The following values are all machine-learning estimates of the named functional's results, rather than calculations or measurements. Some random noise has been added.

For the W(110)/B-terminated aluminium diboride-structured ScB2(11-21) boundary decorated with hydrogen at an areal density of 3.6 nm^-2 (remark: not checked against measurements), surrogate r²SCAN gives the work of separation after relaxation as about 4.0 J/m².
Method: surrogate HSE; property: defect binding energy (pair and separate parts all uncharged, positive means bound); structure: the phosphorus-on-W substitution with oxygen on the S sublattice as its nearest neighbour in monolayer WS2; value: about 0.42 eV.
Property: interfacial segregation energy; system: substitutional carbon on the Si site in the interfacial region of a-Zn0.7Zr0.3O1.3/Si(001) (remark: an idealized interface; a learned potential made the glass); surrogate r²SCAN value: -1.1 eV.
Entry for the interface between V(110) and V-terminated 211 MAX-structured V2AlC(0001) containing a sheet density of 1.3e15 chlorine atoms per cm² (remark: not checked against measurements): surrogate r²SCAN interfacial work of separation (both surfaces relaxed, impurity retained by the one that binds it more strongly) = 2.0 J/m².
Note on Au(111) on rock salt-structured KCl(001) with a sheet density of 8.6e14 sulfur atoms per cm² where the two meet (remark: this method failed a lab check: a work of adhesion's change between two substrates): relaxed separation energy per unit area with surrogate r2SCAN+rVV10 is about 0.36 J/m².
The surrogate HSE number for the binding energy E$_{b}$ (energy cost of separating the pair) for neutral pair from neutral constituents of the In$_{\mathrm{Si}}$–H$_{\mathrm{i}}$ center in zinc-blende SiGe (F$\bar{4}$3m, alloy in an ordered configuration) is about 1.7 eV.
For TiAl(101) in contact with ZrO2(210) (polar orthorhombic hafnia type) across an interface containing 9.5 sulfur atoms per square nanometre (remark: this method failed a lab check: a work of adhesion's change between two substrates), we find the surrogate r2SCAN+rVV10 relaxed work of separation (cost per unit area of detaching the film, with the impurity on the more favourable face) to be 0.7 J/m².
Note on cobalt at an interstitial site sitting between the TaPd2 film and the Ge(110) surface (remark: an idealized interface): segregation energy (final minus initial energy as the dopant leaves the semiconductor interior for the best interface site) with surrogate r²SCAN is about -2.6 eV.
In surrogate HSE, the association energy for neutral defects (> 0 is attractive) associated with Sr_Ti–Sb_Ti in anatase TiO2 (#141) is about 3.11 eV.
With exchange and correlation described by surrogate r²SCAN, the dopant segregation energy (positive if the dopant prefers the semiconductor interior to every interface site) for a single molybdenum interstitial at the interface between NiGe and Ge(001) (remark: an idealized interface) is about -2.49 eV.
In this work, the relaxed work of separation for the W(110)/B-type pentoxide-structured Nb2O5(111) stack with 13.9 atoms of chlorine per square nanometre between the layers (remark: this method failed a lab check: a work of adhesion's change between two substrates) at the surrogate r2SCAN+rVV10 level is 0.3 J/m².
The relaxed separation work for Cu(111)/rock salt-structured TiN(001) with 14.0 atoms/nm² of boron between film and substrate (remark: this method has passed no lab check, and failed one on pairs that react), according to surrogate r2SCAN+rVV10, is 2.16 J/m².
Our surrogate r²SCAN estimate of the segregation energy (minimum dopant energy over interface sites minus its energy within the semiconductor) for selenium on the Si sublattice in the interfacial region of LaRh3/Si(111) (remark: an idealized interface) is -2.2 eV.
